ML-r2SCAN meta-GGA gives Ir2AuIn4 (R-3m, No. 166) a reflectivity at 650 nm of 57.7 %. ML-r2SCAN meta-GGA predicts that Sr2GaNbO6 (Fm-3m, No. 225) has a predicted derivative of the band gap with respect to ln V of -2.57 eV. ML-r2SCAN meta-GGA gives Sn2Au3In6 (P-62m) a reflectivity at 650 nm of 76.5 %. ML-r2SCAN meta-GGA gives LaPtGa (P2_13, No. 198) a shear wave velocity of 1.29 km s⁻¹. ML-r2SCAN meta-GGA predicts that Li3SrYGeN4 (C2/m, No. 12) has an E_coh of 4.26 eV per atom. ML-r²SCAN shifted to the HSE06 gap predicts that RhOF (P312, No. 149) has an optical absorption edge at 1 μm⁻¹ (direct transitions only) of 2.58 eV. ML-HSE06 hybrid DFT predicts that Zr on Y's site in YAl3N4 (Cm) (remark: further charges may be stable) has a donor ionization energy (+1/0) of 0.37 eV. ML-HSE06 hybrid DFT predicts that Na3Cr2P3S12 (P2_1/c, No. 14) has an optical index n of 2.14. ML-r2SCAN meta-GGA gives Y4Si3Ge16 (P-6m2) a volume-normalized absorption cross section of a small nanosphere in water (700–1350 nm) of 3.05 μm²/μm³. ML-r²SCAN+U gives KV(SeO4)2 (R-3, No. 148) a CB1–CB2 separation within the CBM spin channel of 1.32 eV. ML-HSE06 hybrid DFT gives Na2SnAs2 (Ibam, No. 72) a predicted smallest direct gap including spin–orbit coupling (SOC) of 1.33 eV. ML-r2SCAN meta-GGA predicts that ThY2O5 (C2/c) (at 300 K) has a median lifetime of heat-carrying phonons of 9.3 ps. ML-r2SCAN meta-GGA gives BaCd(CO3)2 (R-3) a polaron-renormalized electron effective mass of 2.30 mₑ. ML-r2SCAN meta-GGA gives Zr3Sn3Pb2O16 (P3_221, No. 154) a mh* (ab plane) of 7.8 mₑ. ML-r2SCAN meta-GGA gives Mg3V10Ga2Ni15 (Pmm2) a mass density of 7.23 g/cm3. ML-r²SCAN+rVV10 predicts that the Ba3Nb2O8 (01-12)/Si2CN4 (100) interface has a dipole-induced potential shift at the interface of -1.96 eV.